compound; space group; method; estimated band-gap energy [eV]
CoCu2GeS4; No. 5; ML-hybrid DFT (HSE06); 1.73
CsRb3Se2; No. 26; ML-hybrid DFT (HSE06); 2.73
melilite-type Sr2ZnGe2OS6; -; ML-hybrid DFT (HSE06); 3.55
Zn7H36N36; No. 8; ML-hybrid DFT (HSE06); 4.48
LaBi3Te6; No. 160; ML-HSE06+D3; 0.94
CuMgAuPTe4; No. 82; ML-HSE06+D3; 0.15
NiTi4V7O28; R3; ML-hybrid DFT (HSE06); 1.91
K3Bi3ZrS8; No. 166; ML-hybrid DFT (HSE06); 2.49